a-Ge₂₃Na₇Se₃₆Te₃₄ was studied in ML-r²SCAN+rVV10 (remark: a learned potential made the glass), where its elastic modulus (E) equals 18.4 GPa.
Ga3 In3 O3 Rh3 Sc1 in P6/mmm was studied in ML-r2SCAN, where its intraband plasma frequency equals 3.84 eV.
Within ML-r²SCAN with HSE06 band edges, a nitrogen dopant on an oxygen site in O6 Sc2 W1 in P4₂/mnm (remark: further charges may be stable) is found to have a trap level E_t − E_v (−/0) of 1.25 eV.
a-Si₀.₅₉Mg₀.₄₁O₁.₃₆₃N₀.₁₅₁ was studied in ML-r²SCAN+rVV10 (remark: a learned potential made the glass), where its formation energy relative to the pure elements equals -2.77 eV per atom.